CaSO4(001) with an YPd3(110) overlayer, fit 3 by ML-r²SCAN+rVV10 with HSE06 band edges (remark: this method failed a lab check) -> electron barrier 3.19 eV